According to ML-r²SCAN, Tl in Ti at 400 K has a free energy of segregation to grain boundaries of -0.35 eV.
At the ML-r2SCAN+rVV10 level, glassy Hf0.91La0.09O1.5N0.31 (remark: a learned potential made the glass) shows a Young's modulus of 146 GPa.